{"compound": "TiZrSe", "space_group": "No. 156", "method": "ML-DFT-r2SCAN", "K/μ": 1.96}
{"compound": "LaMgInTe₃", "space_group": "No. 63", "method": "ML-r2SCAN+rVV10", "E_coh (SOC) [eV per atom]": 3.60}